formula, symmetry, case, theory, result
In2TeSO, I41md, -, ML-r²SCAN, mean lattice thermal conductivity with one isotope of each element at 300 K by the Boltzmann equation in r2SCAN 2.3 W/(m K)
Cu2Cs2Te5S5, #15, at 300 kelvin, ML-r2SCAN+rVV10, isotopically pure lattice thermal conductivity 0.4 W/(m K)
TiHfSr4O8, #8, -, ML-r²SCAN, mean lattice thermal conductivity with one isotope of each element at 300 K by the Boltzmann equation in r2SCAN 2.5 W/(m K)
BaGeS2, #6, at 300 kelvin, ML-r²SCAN, isotopically pure lattice thermal conductivity 2.0 W/(m K)
MgBa2F6, #139, at 300 kelvin, ML-r²SCAN, isotopically pure lattice thermal conductivity 2.0 W/(m K)
TcTaS4, #6, temperature: 300, ML-r2SCAN+rVV10, mean lattice thermal conductivity with one isotope of each element at 300 K by the Boltzmann equation in r2SCAN 48 W/(m K)
Mg2Er3Na3GeSe9, #2, at 300 kelvin, ML-r²SCAN, isotopically pure lattice thermal conductivity 1.1 W/(m K)
Sc3B2N5, #1, temperature: 300, ML-r²SCAN, mean lattice thermal conductivity with one isotope of each element at 300 K by the Boltzmann equation in r2SCAN 10 W/(m K)